# A fitted model's guesses for known or invented materials (not first-principles results)

| Compound | Space group | Case | Theory | Remark | Result |
|---|---|---|---|---|---|
| (111)-oriented Mg3GaAu4 surface | P4/mmm | - | ML-r²SCAN | - | WF 4.16 eV |
| LiFeSiO4 | Pna21 | - | ML-r²SCAN | - | average linear thermal expansion coefficient at 300 K 8.7 ppm/°C |
| HoMn2O4 | P2/m | - | ML-r²SCAN | - | isotopically pure average lattice thermal conductivity at 300 K (r2SCAN, BTE) 7.1 W/(m K) |
| β-(Al0.625Ga0.375)2O3/β-Al1.25In0.25Ga0.5O3 heterojunction, strained to β-Al2O3 (010) | - | - | an ML model of a dielectric-dependent hybrid + spin-orbit coupling | this method failed a lab check | conduction-band edge of β-Al1.25In0.25Ga0.5O3 above that of β-Al1.25Ga0.75O3 -0.70 eV |
| Mg6V2Sn8Ir3W | P-4m2 | - | ML-r²SCAN | - | average linear thermal expansion coefficient at 300 K 10.6 ppm/°C |
| Pt2MnCl6 | P-3m1 | - | ML-r2SCAN+U+rVV10 | - | modulus of rigidity 12.2 GPa |
| BaBiGaTiO6 | P-1 | - | ML-r2SCANh | - | E_form -2.51 eV per atom |
| Ti6AsSeS2I4 | P2 | - | ML-r²SCAN | - | modulus of rigidity 23.2 GPa |
| Sr2SnO4 | P42/ncm | - | ML-r²SCAN | without LO-TO splitting | ω_max(Γ) 743 cm-1 |
| Im-3m Cs(100) on Fd-3m Ge(100), fit 2 | - | - | ML-r2SCAN+rVV10 | this method failed a lab check | ideal work of separation 1.08 J m⁻² |
| melt-quenched amorphous Si0.67Al0.15B0.1P0.08Ox | - | - | ML-r2SCAN+rVV10 | a learned potential made the glass | mass density 2.24 g/cc |
| melt-quenched amorphous Ta–P–Se (23 at.% Ta, 9 at.% P and 68 at.% Se) | - | - | ML-r2SCAN+rVV10 | a learned potential made the glass | mass density 5.98 g/cc |
| Sr0.5Ca0.5TiO3/NaSbO3 heterojunction, strained to LSAT (001) | - | - | an ML model of a dielectric-dependent hybrid + spin-orbit coupling | this method failed a lab check | conduction-band edge of NaSbO3 above that of Sr0.5Ca0.5TiO3 -1.20 eV |
| melt-quenched amorphous As–Se (87 at.% As and 13 at.% Se) | - | - | ML-r2SCAN+D3 | a learned potential made the glass | energy of formation per atom 0.06 eV per atom |
| CsBa15V16Br4O43 | C2 | - | ML-HSE06 + spin-orbit coupling | - | hole eff. mass 9.9 m₀ |
| amorphous In13Sb8S79 | - | - | ML-r²SCAN | a learned potential made the glass | low-frequency dielectric constant 11.6 |
| (100)-oriented In2Al3Sb3As2 surface | Imm2 | - | ML-r2SCAN+rVV10 | - | VBM depth below vacuum 5.08 eV |
| LaPd5Si3 | Cmcm | - | ML-r²SCAN | - | predicted electronic band gap 0.00 eV |
| PbS (110)/Zn3Mo2O9 (001) stack, lattice match 3 | - | - | ML-r2SCAN+rVV10 | this method failed a lab check | ideal work of separation 0.62 J m⁻² |
| melt-quenched amorphous As–Sb–Te–Se (46 at.% As, 23 at.% Sb, 28 at.% Te and 3 at.% Se) | - | - | ML-r2SCAN+rVV10 | a learned potential made the glass | mass density 5.52 g/cc |
| K2Ca10Mg3Ge4Te8 | Pm | - | ML-r2SCAN+rVV10 | - | E_form -1.31 eV per atom |
| Sc15Te4As9Se2 | Fmmm | - | ML-r²SCAN | - | E_form -1.58 eV per atom |
| BaAgScSe3 | P21/m | substitutional Sr impurity at the Ag site | ML-HSE | further charges may be stable | charge-state transition level (0/+1) referenced to the VBM 1.42 eV |
| Ce2EuSn2S8 | I41/acd | - | ML-r²SCAN | - | predicted electronic band gap 0.00 eV |
| Cs3RbZrZnAu5 | F-43m | temperature: 300 K | ML-r²SCAN | - | isotopically pure lattice thermal conductivity 0.34 W/(m K) |
| Im-3m Ta(110) on Fddd Sc2Te3(001), fit 2 | - | - | ML-r2SCAN+rVV10 with HSE06 band edges | this method failed a lab check | n-type barrier height 0.10 eV |
| (001)-oriented BaCaLaBiO6 surface | P-1 | from the bulk band edges | ML-HSE | - | VBM depth below vacuum 5.64 eV |
| (10-2)-oriented RbAg(SO4)2 surface | P-1 | from the bulk band edges | ML-r²SCAN | - | VBM depth below vacuum 7.80 eV |
| (112)-oriented Hf6ScV2GeP2 surface | P-4m2 | - | an ML model of the study of adsorption in HSE06 (starting from r2SCAN's structures) | - | ΔE_ads(OH) at the HSE06 level -2.64 eV |
| Cs2BaCd2S4 | C2/m | - | ML-r2SCAN+rVV10 | - | me* 0.34 m₀ |
| CaCl2 (110)/hexagonal MoS2 (0001) stack, lattice match 2 | - | - | ML-r2SCAN+rVV10 | this method failed a lab check | ideal work of separation 0.13 J m⁻² |
| Sn4Mg3Cu | P4/mmm | - | ML-r²SCAN | - | modulus of rigidity 11.4 GPa |